ML-HSE06 with spin–orbit coupling predicts that the In₀.₇₅Al₀.₂₅P/Al₀.₆₂₅Ga₀.₃₇₅As interface, pseudomorphic on GaAs(001) has an estimated first layer's gap of 2.01 eV.

ML-HSE gives Ba2Zn8Si4Sb2O15 (Pm) a reflectance below the gap of 0.118.

ML-r²SCAN predicts that HfV₂Si (#63) has a states at Fermi level with spin-orbit coupling of 0.610 per eV per atom.

ML-r²SCAN+rVV10 predicts that the (111) surface of AuSeO3 (P-1) has a tensile surface stress averaged over directions of 0.30 N/m.

ML-r²SCAN predicts that Hf₃BaAg₂ (#65) (remark: probably metallic, and in good metals electrons carry most of the heat) has a minimum lattice thermal conductivity of 0.435 W/(m K).

ML-r²SCAN gives TbSc₃S₆ (#9) (at 300 K) a lattice thermal diffusivity of 1.25 mm²/s.

ML-r²SCAN predicts that GeRuO₄F (#12) has a hole density of states mass of 5.8 m_e.

ML-r²SCAN gives GdAl₂B₂C (#51) a largest spin moment within a sphere of 7.07 μB.

ML-r²SCAN gives Zn₅Cu₇ (#12) a plasmonic quality −ε1/ε2 at 633 nm of 3.21.

ML-r²SCAN predicts that ZnAl₂In₃ (#63) has a reflectance (633 nm) of 89.8 %.

ML-r²SCAN+rVV10 gives Y₃Te₂MoN (#42) a density of 6.42 g/cm³.

ML-r²SCAN gives BaNdCuO2(AlO3) (P4bm) a vibrational free energy (298 K) of 29 meV/atom.

ML-r²SCAN+rVV10 shifted to the HSE06 gap gives Hf₆H₁₀N₃O₆PZn (#2) an onset of direct absorption at 1 per μm of 4.05 eV.

ML-r²SCAN+rVV10 predicts that Ge₂₈H₃₂O₄S₂ (#2) has an electron density of states mass of 1.80 m_e.

ML-r²SCAN predicts that RbIn₈Ag₃S₁₄ (#12) has a widest phonon gap of 6 cm-1.

ML-r²SCAN+U gives ZrVCuO6 (Cm) (at 300 K) a lattice thermal conductivity of 3.49 W/(m K).